Properties predicted by machine learning:

When TaO(SbO4) (P-1) is calculated with ML-r²SCAN, the hole mass is 3.3 m_e. When a single B ↔ Ga site swap in GaBN$_2$ (P$\bar{4}$m2, no. 115) (charge: 0) is calculated with ML-r²SCAN, the energy to exchange two nearby atoms is 0.45 eV. When Cr$_3$Ni$_6$Rh$_2$ (P$\bar{1}$, no. 2) is calculated with ML-r²SCAN, the formation energy is 0.01 eV per atom. When SmBe$_2$ScS$_5$ (P$\bar{3}$, no. 147) is calculated with ML-r2SCAN+rVV10, the mean electron effective mass is 0.97 electron masses. We ran ML-r²SCAN on an isolated Ge solute atom in Mn (P4$_1$32, no. 213) and found that its heat of solution from its element is -0.59 eV. When BeMgO2 (P-62m) is calculated with ML-r²SCAN, the mean electron effective mass is 0.48 electron masses. We ran ML-r²SCAN on Cl in Ti at 600 K and found that its free energy of segregation to grain boundaries is -0.38 eV. When a-As–C–Te–S (36 at.% As, 14 at.% C, 20 at.% Te and 30 at.% S) is calculated with ML-r2SCAN with HSE06's shift (remark: a learned potential made the glass; this method failed a lab check), the predicted Tauc gap is 1.22 eV.